According to ML-r²SCAN+rVV10, non-crystalline Al2O3-doped Y2O3 (20 mol% Al2O3) (remark: a learned potential made the glass) has a mass density of 4.8 g/cm^3.